Q: What does ML-r²SCAN give for Cu2SO3 [P21/c]?
A: The total integrated IR intensity is 2403 km/mol.

Q: What does ML-r²SCAN give for Sr$_2$NSbO$_6$ [P2$_1$/c, No. 14]?
A: The total integrated IR intensity is 6884 km/mol.

Q: What does ML-r²SCAN+U and HSE06 give for Au$_3$DyO$_6$ [C2/m, No. 12]?
A: The total integrated IR intensity is 5127 km/mol.

Task: estimate the ML-r²SCAN+U and HSE06 result for Zr$_2$NiGeO$_6$ [R3, No. 146].
Answer: total integrated IR intensity 11073 km/mol

Task: estimate the ML-r²SCAN+rVV10 and r²SCAN result for WRb$_2$S$_4$ [Pnma, No. 62].
Answer: total integrated IR intensity 1041 km/mol

Q: What does ML-r²SCAN+U and HSE06 give for Ti$_3$K$_2$Cl$_8$ [C2/m, No. 12]?
A: The total integrated IR intensity is 1670 km/mol.

Task: estimate the ML-r²SCAN+U and HSE06 result for LiMg6Mn4Al2MoO16 [P1].
Answer: total integrated IR intensity 18640 km/mol

Q: What does ML-r²SCAN give for H$_5$InF$_8$ [C2/m, No. 12]?
A: The total integrated IR intensity is 12315 km/mol.

Q: What does ML-r²SCAN give for Al$_3$RhN$_4$ [Cm, No. 8]?
A: The total integrated IR intensity is 9850 km/mol.

Q: What does ML-r²SCAN+rVV10 and r²SCAN give for MnSb$_2$O$_4$ [C2/m, No. 12]?
A: The total integrated IR intensity is 5114 km/mol.

Q: What does ML-r²SCAN+U and HSE06 give for BaMgMoAs₄WO₁₆ [P-1, triclinic]?
A: The total integrated IR intensity is 17247 km/mol.

Q: What does ML-r²SCAN+rVV10 and r²SCAN give for Tl$_2$Cs$_6$SeBr$_2$F$_8$ [Pnna, No. 52]?
A: The total integrated IR intensity is 2704 km/mol.

Q: What does ML-r²SCAN+rVV10 and r²SCAN give for HfGd$_2$O$_5$ [Cmcm, No. 63]?
A: The total integrated IR intensity is 7477 km/mol.

Q: What does ML-r²SCAN give for PdBiSnZnF$_9$ [P1, No. 1]?
A: The total integrated IR intensity is 3828 km/mol.

Task: estimate the ML-r²SCAN+rVV10 and r²SCAN result for GdY3Si2H6O11 [P2/m].
Answer: total integrated IR intensity 17935 km/mol

Task: estimate the ML-r²SCAN+rVV10 and r²SCAN result for Lu$_2$Si$_2$O$_9$H$_4$ [P1, No. 1].
Answer: total integrated IR intensity 13085 km/mol